crystal	symmetry	system	method	remark	result
Sc7GdS6O6	P-1	-	ML-r²SCAN	-	mh* 1.0 m0
non-crystalline bismuth-gallium-antimony-selenium (27 at.% Bi, 15 at.% Ga, 23 at.% Sb and 35 at.% Se)	-	-	ML-r2SCAN+D3	a learned potential made the glass	energy of formation (E_form) -0.3 eV atom⁻¹
a-Al2O3 covered by largely disordered Sr3Ir	-	-	ML-r²SCAN	a learned potential made the glass	unrelaxed Wad 2.8 J m-2
Fm-3m Al(100) on Fd-3m ZrMo2(100)	-	-	ML-r2SCAN+rVV10	this method failed a lab check	interfacial work of separation 4.2 J m-2
BeB2SN2	Cm	-	ML-r²SCAN	-	enthalpy of formation -1.2 eV atom⁻¹
NbC on a GaSb(110) substrate	-	-	ML-r²SCAN	-	specific interface energy γi 1.0 J m-2
ZnGeP2(110) deposited on Y3TaO7(100)	-	-	ML-r2SCAN+rVV10	this method failed a lab check	interfacial work of separation 1.0 J m-2
Ta2NiS6 (2L)	-	-	ML-r2SCAN+rVV10	this method failed a lab check	work of adhesion 0.33 J m-2
HgCu3TeI3	R3m	H at an interstitial site (H_{i})	an ML model of the study of a defect (r2SCAN, against HSE06's band edges)	further charges may be stable	defect formation enthalpy at mid-gap EF under the growth conditions most favourable to the defect 1.6 eV
Ga5As2PSe3	Pmm2	-	ML-HSE06	-	electronic part of the relative permittivity (εel) 8
PtTe/1L-HfSe2	-	-	ML-r2SCAN+rVV10	-	work per unit area to rigidly separate the interface 0.3 J m-2
AlGaP (Al fraction 0.8125)/Al0.5Ga0.5As0.0625P0.9375 on a (001) GaAs0.5P0.5 substrate	-	-	ML-HSE06 + spin-orbit coupling	this method failed a lab check	conduction band lineup (Al0.5Ga0.5As0.0625P0.9375 measured from Al0.8125Ga0.1875P) 0.2 eV